Every entry in this file is a machine-learned estimate of what the listed functional would return, not a calculated or measured result. Some random noise has been added.

For a system consisting of a cluster of three Te and one Se substituted next to a vacancy in Si (Fd-3m) (remark: all defects neutral), the ML-estimated HSE06 total binding energy is 10.8 eV.
Modelling an interstitial Nb atom added to a complex of one vacancy and three Sn on adjoining lattice sites in Ge with ML-estimated HSE06, one finds that the sequential binding energy (energy with which the preformed neutral cluster holds one further neutral interstitial) is about 2.1 eV.
The predicted binding energy (separated minus paired, all defects neutral) for the first-neighbour pair formed by P on the Si sublattice and a single vanadium interstitial in SiGe, ordered as zinc blende (the real alloy is random), using ML-estimated HSE06, is 0.7 eV.
Our ML-estimated HSE06 estimate of the pairing energy (isolated neutral defects minus neutral pair, positive if bound) for the first-neighbour pair formed by Na substituting for Si and the O_i defect in Si (Fd-3m) is about 1.8 eV.
What does ML-estimated HSE06 give for the pair binding strength (energy by which the neutral pair lies below its separate neutral constituents) of the Ru_Si substitutional defect paired with the Cd-on-Si substitution at nearest-neighbour distance in SiGe, ordered as zinc blende (the real alloy is random)? about 0.05 eV.
Going by ML-estimated HSE06, the interstitial binding energy (relative to the existing neutral cluster and a distant neutral interstitial, positive if bound) for the Cr_i defect bound to a dopant-vacancy complex of composition Sb4V in Ge should be 1.7 eV.
For reference, the ML-estimated HSE06 pair dissociation energy (energy needed to split the neutral pair into isolated neutral defects) for the 1NN complex of a single Y atom replacing Ge with the Ca_Si substitutional defect in SiGe is 2.6 eV.
The ML-estimated HSE06 complex binding energy (sum of the two neutral formation energies minus that of the neutral pair) for Cu at an interstitial site with one Sn atom in place of a host Ge atom as its nearest neighbour in SiGe (F-43m) is 0.4 eV.
The short answer is that the ML-estimated HSE06 neutral-pair binding energy (positive when the pair is more stable than its separate neutral parts) for H at an interstitial site as a nearest neighbour of an interstitial Al atom in SiGe, ordered as zinc blende (the real alloy is random) is 1.93 eV.
System: one Ta atom in an interstitial position added to a vacancy decorated with three Te on adjacent substitutional sites in Si; functional: ML-estimated HSE06; interstitial binding energy (relative to the existing neutral cluster and a distant neutral interstitial, positive if bound): 1.5 eV.
For a defect pair in SiGe (F-43m) with one In atom in place of a host Si atom next to substitutional Sn on the Ge site, the defect-pair binding energy (all species neutral, positive for attraction) expected from ML-estimated HSE06 is -0.1 eV.
The table lists the ML-estimated HSE06 complex binding energy (sum of the two neutral formation energies minus that of the neutral pair) for a defect pair in germanium with the Hf interstitial next to substitutional Y on the Ge site as 2.0 eV.
Note that the ML-estimated HSE06 binding energy (energy released when two neutral defects form a neutral pair) for a pair of adjacent defects in germanium comprising an interstitial Li atom and a single Nb atom replacing Ge is 0.7 eV.
